Machine-learning estimates, not calculations

[surrogate r2SCAN+rVV10] Fm-3m Ag(111) on Fm-3m YB12(100): interface separation energy = 1.86 J m-2
[surrogate r2SCAN+rVV10] trigonal SiTe₂(0001) on top of orthorhombic LaRhO₃(110) (remark: this method failed a lab check: work of separation): interface separation energy = 1.06 J m-2
[surrogate r2SCAN+rVV10] orthorhombic LaOS(110) on top of orthorhombic AgCu₂PS₄(010): interface separation energy = 0.74 J m-2
[surrogate r2SCAN+rVV10] α-Ti₂Se(110) on top of α-Th(111): interface separation energy = 2.53 J m-2
[surrogate r2SCAN+rVV10] cubic BaMoO₃(110) on top of cubic Laves phase MgCu₂(110): interface separation energy = 1.44 J m-2
[surrogate r2SCAN+rVV10] tetragonal CrO₂(100) on top of cubic LuNiSb(100) (remark: this method failed a lab check: work of separation): interface separation energy = 2.62 J m-2
[surrogate r2SCAN+rVV10] rutile-type RuO₂(100) on top of trigonal HfS₂(0001) (remark: this method failed a lab check: work of separation): interface separation energy = 0.33 J m-2
[surrogate r2SCAN+rVV10] Pm-3m FeNi3(111) on I41/amd Sn(110): interface separation energy = 2.59 J m-2
[surrogate r2SCAN+rVV10] orthorhombic CsPbBr₃(010) on top of cubic Rb₂Se(110): interface separation energy = 0.66 J m-2
[surrogate r2SCAN+rVV10] delafossite PtCoO₂(011̄2) on top of MAX-phase V₂GaC(0001): interface separation energy = 4.68 J m-2
[surrogate r2SCAN+rVV10] Sc(0001) on an Al-terminated 211 MAX-type Nb₂AlC(0001) substrate (remark: this method has passed no lab check, and failed one on pairs that react): work of interfacial separation per unit area = 3.32 J m-2
[surrogate r2SCAN+rVV10] Im-3m V(111) on P63/mmc C(0001): interface separation energy = 1.62 J m-2
[surrogate r2SCAN+rVV10] trigonal Er₂O₂Se(011̄1) on top of trigonal Tm₂O₂S(011̄1): interface separation energy = 1.62 J m-2
[surrogate r2SCAN+rVV10] Pm-3m TbHg(100) on Pm-3m Ti3InN(100): interface separation energy = 2.71 J m-2
[surrogate r2SCAN+rVV10] α-W(100) on top of tetragonal BaTe₃(001) (remark: this method failed a lab check: work of separation): interface separation energy = 2.61 J m-2
[surrogate r2SCAN+rVV10] I41md NbP(101) on Pnma GeSe(100) (remark: this method failed a lab check: work of separation): interface separation energy = 1.31 J m-2
[surrogate r2SCAN+rVV10] CsCl-type TbMg(110) on top of tetragonal Ni₃P(100): interface separation energy = 3.32 J m-2
[surrogate r2SCAN+rVV10] cubic FeNi₃(110) on top of A15 Nb₃Au(100): interface separation energy = 4.51 J m-2
[surrogate r2SCAN+rVV10] Ca(111) on a fluorite-type CoSi₂(110) substrate (remark: this method has passed no lab check, and failed one on pairs that react): work of interfacial separation per unit area = 2.48 J m-2
[surrogate r2SCAN+rVV10] Pa-3 PdAs2(111) on Fm-3m Pt(111): interface separation energy = 3.25 J m-2
[surrogate r2SCAN+rVV10] Zr(0001) on a rock salt-type TiN(001) substrate (remark: this method has passed no lab check, and failed one on pairs that react): work of interfacial separation per unit area = 3.25 J m-2
[surrogate r2SCAN+rVV10] hexagonal La(0001) on top of hexagonal Co(101̄1): interface separation energy = 3.37 J m-2
[surrogate r2SCAN+rVV10] tetragonal WSi₂(001) on top of cubic InAs(100) (remark: this method failed a lab check: work of separation): interface separation energy = 1.77 J m-2
[surrogate r2SCAN+rVV10] cubic Cu₃NbSe₄(110) on top of tetragonal CuInS₂(110): interface separation energy = 0.75 J m-2